ML-r2SCAN meta-GGA gives HfZr5Sc2 in Pbam an interband part of Im ε(ω) at a photon energy of 1 eV of 39.
ML-r2SCAN meta-GGA gives SrAu₄Sn₁₂ in #204 an interband part of Im ε(ω) at a photon energy of 1 eV of 54.
ML-r2SCAN meta-GGA predicts that Ta3TiCo6Ni2B12 in Pnma has an interband part of Im ε(ω) at a photon energy of 1 eV of 41.
ML-r2SCAN meta-GGA predicts that Mg₅ZnIn in #123 has an interband part of Im ε(ω) at a photon energy of 1 eV of 44.
ML-r2SCAN meta-GGA predicts that AgAu₅In₂ in #55 has an interband part of Im ε(ω) at a photon energy of 1 eV of 20.
ML-r2SCAN meta-GGA gives Ca4ZrNi2Ir in C2/c an interband part of Im ε(ω) at a photon energy of 1 eV of 27.
ML-r2SCAN meta-GGA predicts that Zn2InTe2 in C2/m has an interband part of Im ε(ω) at a photon energy of 1 eV of 6.
ML-r2SCAN meta-GGA predicts that ZrZn11Ga in C2/m has an interband part of Im ε(ω) at a photon energy of 1 eV of 36.
ML-r2SCAN meta-GGA gives Ca15Zn14Bi20Pd21 in C2/m an interband part of Im ε(ω) at a photon energy of 1 eV of 25.
ML-r2SCAN meta-GGA gives V₂Ir₃Pt in #65 an interband part of Im ε(ω) at a photon energy of 1 eV of 54.
ML-r2SCAN meta-GGA gives Ba₂W₂C₃ in #12 an interband part of Im ε(ω) at a photon energy of 1 eV of 18.
ML-r2SCAN meta-GGA gives GaNi₁₂MoIr₂ in #166 an interband part of Im ε(ω) at a photon energy of 1 eV of 66.